Rough figures, taken from calculations and perturbed at random

[approximate DFT-HSE06] α-Al2O3, C_{O}-Mg_{Al} complex: Eb (energy released on pairing) for (C_{O}-Mg_{Al})^{••} from C_{O}^{•••} + Mg_{Al}′ = 1.51 eV
[approximate DFT-HSE06] monoclinic HfO2 in P21/c, Si on Hf's site next to W on Hf's site (remark: some electrons of Si_Hf–W_Hf(-3) may be the host's own; some electrons of Si_Hf(-2) may be the host's own): Eb (energy released on pairing) for (Si_{Hf}-W_{Hf})′′′ from Si_{Hf}′′ + W_{Hf}′ = -0.62 eV